# Predictions of a model fitted to DFT for real and hypothetical materials (not simulated directly)

Nb7Sc3Eu2O24(001) slab (C2/m, No. 12), from the bulk band edges; ML-HSE06; E_vac − E_VBM: 4.70 eV